In place of calculations or measurements, all entries below give a machine-learned model's estimate of what the named method would yield. Some random noise has been added.

Method: ML-r2SCAN; property: relaxed interfacial work of separation; structure: a film of TiN(001) on fluorite-type SrF2(110) with 4.3 atoms/nm² of N at the interface (remark: not checked against measurements); value: 0.15 J/m2.
Question: For the TiN(001)/rhenium diboride-type ReB2(11-20) stack with 8.9 atoms of Ti per square nanometre between the layers (remark: not checked against measurements), what is the relaxed work of separation (cost per unit area of detaching the film, with the impurity on the more favourable face) in ML-r2SCAN? Answer: about 2.40 J/m².
This section concerns a layer of Ir(111) on a substrate of CuAl2-type Ni2B(101) with B at a coverage of 1/3 ML sandwiched between them (remark: this method has passed no lab check, and failed one on pairs that react), whose work of separation (relaxed, with the impurity staying on whichever surface gives the lower energy) in ML-r2SCAN+rVV10 is about 4.7 J/m2.
Entry for Sn(100) in contact with LaGaO3(120) (orthorhombic perovskite structure) across an interface containing 6.8 atoms/nm² of Cr (remark: not checked against measurements): ML-r2SCAN relaxed work of adhesion = 1.1 J/m².
The table lists the ML-r2SCAN+rVV10 relaxed separation work (lower of the values for leaving the impurity on the film or on the substrate) for the interface between Cu(111) and MoO3(100) (molybdite structure) containing O at a coverage of 0.40 ML (remark: this method failed a lab check: a work of adhesion's change between two substrates) as 0.56 J/m².
When Pt3Sn(111) bonded to CaF2(111) (fluorite structure) with S impurities at 9.0e14 cm⁻² in between (remark: this method failed a lab check: a work of adhesion's change between two substrates) is treated with ML-r2SCAN+rVV10, the work of separation after relaxation is 0.5 J/m².
The predicted relaxed separation energy per unit area for an interface holding 7.1 atoms of B per square nanometre between La(111) and rock salt-type TaC(110) (remark: this method has passed no lab check, and failed one on pairs that react), using ML-r2SCAN+rVV10, is 3.6 J/m².
Our ML-r2SCAN estimate of the work of separation (relaxed separated slabs minus the joined interface, per unit area, with the impurity on its preferred side) for the interface between Nb(110) and GaN(10-10) (wurtzite structure) containing H at an areal density of 5.3 nm^-2 (remark: not checked against measurements) is about 2.0 J/m2.
Property: work of adhesion (energy per area to part the interface into relaxed surfaces, leaving the impurity where the energy is lower); system: the Ir(001)/TiO2-ended cubic perovskite-type BaTiO3(001) interface after the addition of 1.4e15 atoms/cm² of H (remark: not checked against measurements); ML-r2SCAN value: 0.3 J/m².
For Co(0001) on TiO2(100) (rutile structure) with Mn at a dose of 6.2e14 cm^-2 trapped beneath the film (remark: not checked against measurements), we find the ML-r2SCAN relaxed separation work to be about 1.47 J/m².
Estimated work of separation (relaxed, with the impurity staying on whichever surface gives the lower energy) for the Nb(110)/PtCoO2(01-12) (delafossite structure) interface with an amount of B equivalent to 1.06 ML (remark: this method has passed no lab check, and failed one on pairs that react) (ML-r2SCAN+rVV10): 2.4 J/m2.
The table lists the ML-r2SCAN interfacial work of separation for an interface holding H at a coverage of 0.87 ML between Pt(111) and B-type pentoxide-type Nb2O5(111) (remark: not checked against measurements) as about 0.06 J/m2.
For Bi(0001) deposited over a sheet density of 1.2e15 S atoms per cm² on GaN(10-10) (wurtzite structure) (remark: not checked against measurements), the ML-r2SCAN relaxed film-substrate work of separation is 0.0 J/m2.
In the case of a film of Cu(111) on α-cristobalite-type SiO2(101) with 6.1 atoms of C per square nanometre at the interface (remark: not checked against measurements), the relaxed separation work (lower of the values for leaving the impurity on the film or on the substrate) from ML-r2SCAN is about 0.2 J/m2.
Using ML-r2SCAN, we find that the interfacial work of separation (both surfaces relaxed, impurity retained by the one that binds it more strongly) for an overlayer of Pd(111) on ZrO2(210) (polar orthorhombic hafnia structure) with S impurities at 2.6e14 cm⁻² at the buried interface (remark: not checked against measurements) is 0.6 J/m².
The ML-r2SCAN+rVV10 result for the relaxed work of adhesion of the Mo(110)/orthorhombic perovskite-type LaScO3(001) boundary decorated with S at an areal density of 10.7 nm^-2 (remark: this method failed a lab check: a work of adhesion's change between two substrates) is about 0.77 J/m2.
